{"compound": "Mg3NbPd2Pt3", "space_group": "#2", "method": "ML-r²SCAN", "cohesive energy Ec [eV atom⁻¹]": 4.8}